Estimated by a model fitted to DFT

1. Cmcm CaAg(010) on Pm-3m CoGa(111): ML-r2SCAN+rVV10 work per unit area to separate the interface into two free surfaces 2.26 J m-2